formula, space group, system, theory, lattice component of thermal conductivity (κ_l) [W m⁻¹ K⁻¹]
Al2 In1 Se6 V1, "R3, #146", at 300 K, ML-r2SCAN+U, 2.3
Ca2 Hf3 Se8, "C2/m, #12", at 300 K, ML-r2SCAN meta-GGA, 2.4
La3PtAl5O14, P321, at 300 K, ML-r2SCAN meta-GGA, 1.7
As3 Ca1 Fe1 O12 Sn1, "R3c, #161", at 300 K, ML-r2SCAN+U, 1.6
ordered InTe0.5S0.5, "P3m1, #156", at 300 K, ML-r2SCAN meta-GGA, 4
MoSiP3O11, R-3c, at 300 K, ML-r2SCAN+U, 4
Sr3Ca9Zn4Se16, I4/mmm, at 300 K, ML-r2SCAN meta-GGA, 2.6
Bi3ScO6, R-3, at 300 K, ML-r2SCAN+rVV10, 2.0
Sr2MgN2, P21/c, at 300 K, ML-r2SCAN meta-GGA, 4
Ba1 H4 N12 P6, "Fmm2, #42", at 300 K, ML-r2SCAN meta-GGA, 9
PaCa2FeO6, R3, at 300 K, ML-r2SCAN+U, 4
B1 Mg1 O3 Rb1, "P213, #198", at 300 K, ML-r2SCAN meta-GGA, 2.1
Th7SiNiPb14O31, C2/c, at 300 K, ML-r2SCAN+U, 1.3
ordered Mg0.8Zn0.2O, "C2/m, #12", at 300 K, ML-r2SCAN+U, 16
As1 Be1 P1 Sr2, "Cmc21, #36", at 300 K, ML-r2SCAN+rVV10, 4
CsSm5S8, C2/m, at 300 K, ML-r2SCAN meta-GGA, 1.6
Ti(CN2)2, Pbcn, at 300 K, ML-r2SCAN meta-GGA, 2.7
ordered GeTe0.25S0.75, "P-1, #2", at 300 K, ML-r2SCAN+rVV10, 2.3
CdBi2O4, Fd-3m, at 300 K, ML-r2SCAN meta-GGA, 2.9
Li3Sc3HfS8, R-3m, at 300 K, ML-r2SCAN meta-GGA, 2.6
Be1 Hg1 S2, "Pna21, #33", at 300 K, ML-r2SCAN meta-GGA, 1.7
F2 Fe2 Ge1 O4, "Pnma, #62", at 300 K, ML-r2SCAN meta-GGA, 10
Ba3 Se2 Te1, "Immm, #71", at 300 K, ML-r2SCAN+rVV10, 5
Lu1 O3 Y1, "Pnma, #62", at 300 K, ML-r2SCAN+U, 2.1